| Formula | Space group | Method | Elastic constant (C44) [GPa] |
|---|---|---|---|
| Tb4CoIn | F-43m | ML-r²SCAN | 30.3 |